Surrogate-model predictions

Within surrogate r2SCAN+rVV10, Cd(0001) on PbF2(111) (fluorite structure) (remark: this method failed a lab check: a work of adhesion's change between two substrates) is found to have a work of separation of 0.4 J/m².

the MoP(10-11) (P-6m2)/NiMnSb(111) (F-43m) interface was studied in surrogate r2SCAN+rVV10, where its work of separation equals 3.4 J/m².

Within surrogate r2SCAN+rVV10, the Mo₃B₂(201) (P4/mbm)/CuAlO₂(01-12) (R-3m) interface (remark: this method failed a lab check: work of separation) is found to have a work of separation of 1.6 J/m².

the TaRu(110) (P4/mmm)/InOF(011) (Fddd) interface was studied in surrogate r2SCAN+rVV10 (remark: this method failed a lab check: work of separation), where its work of separation equals 2.8 J/m².

Within surrogate r2SCAN+rVV10, the RhTe(10-10) (P6₃/mmc)/YZn(100) (Pm-3m) interface is found to have a work of separation of 2.8 J/m².

the ErMg(100) (Pm-3m)/Pt(110) (Fm-3m) interface was studied in surrogate r2SCAN+rVV10, where its work of separation equals 5.5 J/m².

the Pd(001)/B-terminated ScB₂(11−21) interface was studied in surrogate r2SCAN+rVV10 (remark: this method has passed no lab check, and failed one on pairs that react), where its work of separation equals 4.3 J/m².

Within surrogate r2SCAN+rVV10, P63/mmc Co(10-11) on Fm-3m BaF2(110) (remark: this method failed a lab check: work of separation) is found to have a work of separation of 0.6 J/m².